amorphous As16Sb13Te71
functional: an ML model of a learned potential
mass density ρm: 5.83 g/cc

amorphous Ga39Se22Te39
functional: an ML model of a learned potential
mass density ρm: 4.91 g/cc

amorphous S76Si24
functional: an ML model of a learned potential
mass density ρm: 1.79 g/cc

amorphous Ge68Te32
functional: an ML model of a learned potential
mass density ρm: 5.15 g/cc

amorphous Ge13S18Te69
functional: an ML model of a learned potential
mass density ρm: 5.02 g/cc

amorphous Ge9S60Se21Te10
functional: an ML model of a learned potential
mass density ρm: 3.07 g/cc

amorphous Si0.63Sr0.37OxNy (N/(N+O) = 0.35)
functional: an ML model of a learned potential
mass density ρm: 3.45 g/cc

amorphous Ga10Ge14Se62Te14
functional: an ML model of a learned potential
mass density ρm: 4.44 g/cc

amorphous Al0.89Si0.06Ti0.05O1.555
functional: an ML model of a learned potential
mass density ρm: 2.93 g/cc

amorphous Mg58Zn42 oxide
functional: an ML model of a learned potential
mass density ρm: 3.43 g/cc

amorphous Ge40Se57Si3
functional: an ML model of a learned potential
mass density ρm: 4.43 g/cc

amorphous Al18Ga9Te47Se26
functional: an ML model of a learned potential
mass density ρm: 4.84 g/cc

amorphous Ge28Si19Sb17Se36
functional: an ML model of a learned potential
mass density ρm: 4.37 g/cc

amorphous Si46Al45La9 oxynitride with 10% N
functional: an ML model of a learned potential
mass density ρm: 3.04 g/cc

amorphous As13Sb25Se62
functional: an ML model of a learned potential
mass density ρm: 4.89 g/cc

amorphous Mg0.71Si0.16Ta0.13OxNy (N/(N+O) = 0.23)
functional: an ML model of a learned potential
mass density ρm: 4.00 g/cc

amorphous Si69Y31 oxynitride with 33% N
functional: an ML model of a learned potential
mass density ρm: 3.52 g/cc

amorphous La59Si27Al7Sc7 oxide
functional: an ML model of a learned potential
mass density ρm: 5.06 g/cc

amorphous Si59V41 oxide
functional: an ML model of a learned potential
mass density ρm: 2.76 g/cc

amorphous As39Se61
functional: an ML model of a learned potential
mass density ρm: 4.23 g/cc

amorphous As28Ge9Se63
functional: an ML model of a learned potential
mass density ρm: 4.12 g/cc

amorphous Si0.49Y0.38Ta0.13O1.875
functional: an ML model of a learned potential
mass density ρm: 4.21 g/cc

amorphous Y50Si50 oxynitride with 27% N
functional: an ML model of a learned potential
mass density ρm: 4.09 g/cc

amorphous As70Mg30 oxide
functional: an ML model of a learned potential
mass density ρm: 3.50 g/cc